Q: What does ML-r2SCAN+rVV10 with HSE06 band edges give for magnesium incorporated on the indium sublattice in In₂MoO₄(TeO₃)₂ in P2₁/c, no. 14 (Δμ at the growth limit of lowest defect ΔH_f) (remark: further charges may be stable)?
A: The defect formation energy of the -1 charge state for E_F at the valence band edge is 2.6 eV.